{"formula": "Sc-doped Al at 700 K", "xc": "ML-r²SCAN", "free energy of segregation to grain boundaries [eV]": -0.4}